Estimated by a model fitted to DFT

[estimated HSE06] zincblende gallium arsenide, F_As-Te_As complex: binding energy (positive if they attract) (between neutral defects) = 0.59 eV